# A fitted model's guesses for real and hypothetical materials (not first-principles results)

When Si-site Tl in Al₃Ca₃NbO₁₄Si₂ (space group P321) (at the chemical potential limit most favorable to the defect) is calculated with ML-r2SCAN with HSE06 band edges (remark: further charges may be stable), the E_form (E_F at midgap) is 2.56 eV.
When an O vacancy in CuNb₂O₉Sr₃ (space group C2/m) is calculated with an ML model of the study of a defect (r2SCAN, against HSE06's band edges) (remark: further charges may be stable), the defect formation energy at mid-gap under the most favorable growth conditions is 0.16 eV.
We ran ML-r2SCAN+rVV10 with HSE06 band edges on P on Se's site in BaAgBiSe3 (space group P21/m) (in the growth that favours it most) (remark: further charges may be stable) and found that its E_form (E_F at midgap) is 1.09 eV.
We ran ML-r2SCAN+rVV10 with HSE06 band edges on interstitial S in MoSeS (space group R3m) (in the growth that favours it most) (remark: further charges may be stable) and found that its E_form (E_F at midgap) is 3.35 eV.
When Sr on Ag's site in AgCd2AlTe4 (space group I-42m) (in the growth that favours it most) is calculated with ML-r2SCAN+rVV10 with HSE06 band edges (remark: further charges may be stable), the E_form (E_F at midgap) is 1.57 eV.
We ran ML-r2SCAN with HSE06 band edges on P on Te's site in Cu2Al2TeSe3 (space group C2) (in the growth that favours it most) (remark: further charges may be stable) and found that its E_form (E_F at midgap) is 0.53 eV.
When Se-site F in BCuSe₂ (space group Pna2₁) (at the chemical potential limit most favorable to the defect) is calculated with ML-r2SCAN with HSE06 band edges (remark: further charges may be stable), the E_form (E_F at midgap) is 2.23 eV.
We ran ML-r2SCAN with HSE06 band edges on Ga-site Pt in copper(I) gallium oxide (space group R3̄m) (at the chemical potential limit most favorable to the defect) (remark: further charges may be stable) and found that its E_form (E_F at midgap) is 1.45 eV.
When interstitial O in Zn12TeS2O9 (space group P21) (in the growth that favours it most) is calculated with ML-r2SCAN+rVV10 with HSE06 band edges (remark: further charges may be stable), the E_form (E_F at midgap) is 2.30 eV.
We ran ML-r2SCAN+rVV10 with HSE06 band edges on K-site Ba in DyKSe₂ (space group R3̄m) (at the chemical potential limit most favorable to the defect) (remark: further charges may be stable) and found that its E_form (E_F at midgap) is -0.82 eV.
When O-site N in GeO₄Si (space group P3₁21) (at the chemical potential limit most favorable to the defect) is calculated with ML-r2SCAN with HSE06 band edges (remark: further charges may be stable), the E_form (E_F at midgap) is 3.19 eV.
When an interstitial Mg atom in indium monophosphide (space group F4̄3m) is calculated with an ML model of the study of a defect (r2SCAN, against HSE06's band edges) (remark: further charges may be stable), the defect formation energy at mid-gap under the most favorable growth conditions is 1.11 eV.
We ran an ML model of the study of a defect (r2SCAN+rVV10, against HSE06's band edges) on an interstitial P atom in As₉S₃SbSi₂Te₃ (space group R3) (remark: further charges may be stable) and found that its defect formation energy at mid-gap under the most favorable growth conditions is 1.61 eV.
We ran an ML model of the study of a defect (r2SCAN+rVV10, against HSE06's band edges) on Mg on In's site in AgHg2InS4 (space group Cm) (remark: further charges may be stable) and found that its defect formation energy at mid-gap under the most favorable growth conditions is 0.45 eV.
When Zn-site Li in zinc monoselenide (space group P6₃mc) (at the chemical potential limit most favorable to the defect) is calculated with ML-r2SCAN with HSE06 band edges (remark: further charges may be stable), the E_form (E_F at midgap) is -0.11 eV.
We ran ML-r2SCAN with HSE06 band edges on Nb on W's site in Ca2CdWO6 (space group P21/c) (in the growth that favours it most) (remark: further charges may be stable) and found that its E_form (E_F at midgap) is 0.58 eV.
We ran ML-r2SCAN with HSE06 band edges on the Si self-interstitial in AgAlS₄Si (space group I4̄) (at the chemical potential limit most favorable to the defect) (remark: further charges may be stable) and found that its E_form (E_F at midgap) is 3.83 eV.
When Se vacancy in CrSbSe3 (space group Pnma) (in the growth that favours it most) is calculated with ML-r2SCAN+rVV10 with HSE06 band edges (remark: further charges may be stable), the E_form (E_F at midgap) is 1.49 eV.
We ran an ML model of the study of a defect (r2SCAN+rVV10, against HSE06's band edges) on O on S's site in As4S3 (space group Pnma) (remark: further charges may be stable) and found that its defect formation energy at mid-gap under the most favorable growth conditions is 0.40 eV.
We ran ML-r2SCAN+rVV10 with HSE06 band edges on interstitial Pd in Cs2Pd3S4 (space group Fddd) (in the growth that favours it most) (remark: further charges may be stable) and found that its E_form (E_F at midgap) is 1.00 eV.
When an Al vacancy in Al₄BaO₇ (space group Pmn2₁) (at the chemical potential limit most favorable to the defect) is calculated with ML-r2SCAN with HSE06 band edges (remark: further charges may be stable), the E_form (E_F at midgap) is 3.55 eV.
We ran an ML model of the study of a defect (r2SCAN, against HSE06's band edges, with one trapped carrier's self-interaction removed) on interstitial H in Zn2SiO4 (space group Pbca) (remark: further charges may be stable) and found that its defect formation energy at mid-gap under the most favorable growth conditions is 0.33 eV.
We ran ML-r2SCAN with HSE06 band edges on Zn on Ti's site in ZnTiO3 (space group R-3) (in the growth that favours it most) (remark: further charges may be stable) and found that its E_form (E_F at midgap) is 1.20 eV.
We ran an ML model of the study of a defect (r2SCAN, against HSE06's band edges) on Ga-site Li in silver gallate (space group R3̄m) (remark: further charges may be stable) and found that its defect formation energy at mid-gap under the most favorable growth conditions is 1.87 eV.